Rb₂Te₀.₉₆Se₀.₀₄Br₆ (space group Fm3̄m, No. 225) (room temperature) — ML-estimated lattice constant a: 10.0 Å

Cd(InC)2 (space group P-3m1) (room temperature) — ML-estimated lattice constant a: 3.04 Å

BaSm₂Se₄ (space group I4̄3d, No. 220) (room temperature) — ML-estimated lattice constant a: 8.7 Å

SrLi2Mg2Ge2 (space group R-3m) (room temperature) — ML-estimated lattice constant a: 4.55 Å